Task: estimate the ML-DFT (r2SCAN) result for the IrTh$_3$AsO$_5$(001) surface (P4/nmm).
Answer: work function 4.3 eV

Task: estimate the ML-r²SCAN+rVV10 result for R-3 Ba2BiSbO6(11-20) on Fd-3m Ge(110) (remark: this method failed a lab check).
Answer: work of separation 1.4 J/m²